Surrogate-model predictions

* alpha-Al2O3 [R-3c], Ge on Al's site next to interstitial K: ML-predicted DFT-HSE06 binding energy (positive if they attract) (Ge_Al(-1) + K_i(-1) → Ge_Al–K_i(-2)) 2.15 eV
* monoclinic HfO2 [P21/c], interstitial Li next to interstitial Li: ML-estimated DFT-HSE06 binding energy (positive if they attract) (Li_i(+1) + Li_i(+1) → Li_i–Li_i(+2)) -0.1 eV